## Zr$_{3}$BaK$_{6}$Te$_{10}$ (Immm), at 300 K
ML-r2SCAN+rVV10 results
phonon thermal conductivity of the isotopically pure crystal: 0.57 W/m·K